Approximate values from a learned model for materials that may not exist.

crystal	space group	method	ΔEf [eV atom⁻¹]
SrZnBeO3	No. 1	ML-r2SCAN	-2.52
Ag2HfTeO6	Fm-3m	ML-r2SCAN	-1.60
Na3ZrNp2S6	No. 12	ML-r2SCAN	-1.81
Mn8In3Cu6Sn7Bi2	P4mm	ML-r2SCAN	-0.03
CaAgI3	No. 12	ML-r2SCAN	-1.20
TiAu6Zn	C2/m	ML-r2SCAN	-0.22
Ge3O2I2	Pnma	ML-r²SCAN+rVV10	-0.77
Fe3BeN	Pm-3m	ML-r2SCAN	-0.05
LiZn2B5S10	No. 4	ML-r²SCAN+rVV10	-0.68
ScWSi	No. 62	ML-r2SCAN	-0.57
Sc3Al2Si2Ge4Mo4	No. 164	ML-PBEsol	-0.52
Ba2Au2Sn	No. 127	ML-r2SCAN	-0.75
ordered Ge0.1Si0.9C	No. 25	ML-r2SCAN	-0.23
ordered Ba0.5Sr0.5Ir	No. 38	ML-r2SCAN	-0.27
La2IrZnC4	No. 38	ML-r2SCAN	-0.33
NiCu5Ge3	No. 44	ML-r2SCAN	0.03